{"compound": "Au2NiFe(0 0 1) slab", "space_group": "P4/mmm", "method": "ML-r2SCAN", "work function [eV]": 4.7}
{"compound": "AuHg2I7", "space_group": "P-1", "method": "ML-r2SCAN and r2SCAN+rVV10", "static dielectric constant κ": 13}
{"compound": "I4/mcm Mo5Si3(110) on top of R-3m SrUO4(11-20)", "method": "ML-r2SCAN+rVV10 with HSE06 band edges", "remark": "this method failed a lab check", "electron barrier height [eV]": 0.5}
{"compound": "AlAs1−xSbx (x = 0.5)/HgxZn1−xSe (x = 0.625), (110) orientation, at the in-plane lattice constant of AlP0.5Sb0.5", "method": "ML-HSE06 + spin-orbit coupling", "remark": "this method failed a lab check", "valence band offset of the first layer with respect to the second layer [eV]": 0.4}
{"compound": "FePdSb", "space_group": "I-4m2", "method": "ML-r2SCAN", "bulk resistivity at room temperature [μΩ-cm]": 47}
{"compound": "amorphous aluminum calcium phosphorus oxide (Al0.56Ca0.24P0.2O1.58)", "method": "ML-r2SCAN with HSE06's shift", "remark": "a learned potential made the glass; this method failed a lab check", "estimated Eg (Tauc) [eV]": 6.2}
{"compound": "Cmc21 Y3GaO6(110) deposited on R-3c Al2O3(01-12)", "method": "ML-r2SCAN+rVV10 with HSE06 band edges", "valence band offset of the film with respect to the substrate [eV]": 0.6}
{"compound": "Fm-3m Co2FeAl(110) on I41md TaAs(001)", "method": "ML-r2SCAN+rVV10", "remark": "this method failed a lab check", "work of separation per unit area [J/m^2]": 4.7}
{"compound": "MgPo3O8(1 1 0) slab", "space_group": "P42/m", "system": "from the bulk band edges", "method": "ML-HSE06", "IP [eV]": 6.4}
{"compound": "SnTi3S7(0 0 1) slab", "space_group": "P21/m", "system": "from the bulk band edges", "method": "ML-HSE06", "IP [eV]": 5.5}
{"compound": "Pb8Er3AcS20", "space_group": "Pmn21", "system": "neutral vacant Ac site (VAc), at the Ac-rich extreme", "method": "ML-r2SCAN", "energy of formation [eV]": 7.9}
{"compound": "Sc2Zr7Hf3N13", "space_group": "R-3m", "method": "ML-HSE06", "estimated energy band gap [eV]": 0.0}
{"compound": "Sr2ZnO6Se(1 2 1) slab", "space_group": "Pnma", "system": "from the bulk band edges", "method": "ML-HSE06", "IP [eV]": 7.4}
{"compound": "ML BiOBr on a Ru(0001) electrode", "method": "ML-r2SCAN+rVV10", "Wad (unrelaxed) [J/m^2]": 0.6}
{"compound": "amorphous Si25As75", "method": "ML-HSE06", "remark": "a learned potential made the glass", "estimated band gap excluding tail states [eV]": 1.9}
{"compound": "ZnRu4Ta2Si", "space_group": "P4/mmm", "system": "neutral vacant Si site (VSi), at the Si-rich extreme", "method": "ML-r2SCAN", "energy of formation [eV]": 4.0}
{"compound": "CuPd6Mn2", "space_group": "P-1", "method": "ML-r2SCAN", "enthalpy of formation [eV atom⁻¹]": -0.3}
{"compound": "P-4m2 AlInAs2(100) [zincblende (110)] covered by P21/c MoO2(100)", "method": "ML-r2SCAN+rVV10", "remark": "this method failed a lab check", "work of separation per unit area [J/m^2]": 1.0}
{"compound": "P63/mmc MgMoN2(0001) on Pnma GeSe(001)", "method": "ML-r2SCAN+rVV10", "remark": "this method failed a lab check", "work of separation per unit area [J/m^2]": 1.5}
{"compound": "largely disordered ScSr on amorphous SiO2", "method": "ML-r2SCAN", "remark": "a learned potential made the glass", "W_sep (unrelaxed) [J/m^2]": 3.7}
{"compound": "ML PbI2 on a Cu(110) electrode", "method": "ML-r2SCAN+rVV10 with HSE06 band edges", "remark": "this method failed a lab check", "electron barrier height [eV]": -0.2}
{"compound": "VZr3Po", "space_group": "Cmcm", "method": "ML-r2SCAN+rVV10", "bulk modulus [GPa]": 99}
{"compound": "Pnma NiSi(001) covered by Fm-3m Co2FeAl(111)", "method": "ML-r2SCAN+rVV10", "remark": "this method failed a lab check", "work of separation per unit area [J/m^2]": 4.6}
{"compound": "SrMgSe2", "space_group": "I41md", "method": "ML-HSE06", "electronic part of the relative permittivity (εel)": 5.1}
{"compound": "elemental silver", "system": "dilute Mo impurity", "method": "ML-r2SCAN", "solution enthalpy referenced to the pure solute element [eV]": 2.6}
{"compound": "beryllium antimonide", "space_group": "C2/m", "method": "ML-r2SCAN+rVV10", "me* [m₀]": 0.3}
{"compound": "AuAg3Sr3", "space_group": "C2/m", "method": "ML-r2SCAN", "bulk modulus [GPa]": 37}
{"compound": "Cmc21 Sr2Nb2O7(010) deposited on Pm-3m SrZrO3(100)", "method": "ML-r2SCAN+rVV10 with HSE06 band edges", "valence band offset of the film with respect to the substrate [eV]": -1.3}
{"compound": "Li7N2Cl", "space_group": "R-3m", "method": "ML-r2SCAN+rVV10", "bulk modulus [GPa]": 48}
{"compound": "crystalline Ta3AlC4 on amorphous HfSiO4", "method": "ML-r2SCAN", "remark": "a learned potential made the glass; this method failed a lab check", "effective gate work function φm,eff [eV]": 4.2}
{"compound": "Ta2K12Se8S", "space_group": "P63/mmc", "system": "for T = 300 K", "method": "ML-r2SCAN+rVV10", "κL (isotopically pure) [W/m·K]": 0.5}
{"compound": "SnWAg2Cs4S8", "space_group": "C2", "method": "ML-GW (G0W0 from r2SCAN)", "estimated energy band gap [eV]": 3.0}